Estimates, from a fitted model

# ML-estimated resistivity ρ [μΩ cm]; ML-estimated melting point T_m [kelvins]; ML-estimated coefficient of thermal conductivity [W m⁻¹ K⁻¹]; ML-estimated average atomic volume [Å³ per atom]; ML-estimated Debye θ [K]
Rh1.28Pb1.72 82, 1030, 10, 20.9, 185
GdCuPb 69, 1429, 2.7, 22.8, 247
MnGa4Tm2Ge2 64, 1198, 13, 18.59, 286
Cr2Ga8Se 103, 993, 4.3, 17.43, 306
Bi3EuIr 209, 1145, 1.9, 27.2, 142
Hf4Cr3 105, 1718, 3.4, 17.75, 261
EuNi2N4 318, 1376, 8, 11.28, 405
YbSe2 159, 1616, 3.5, 23.2, 207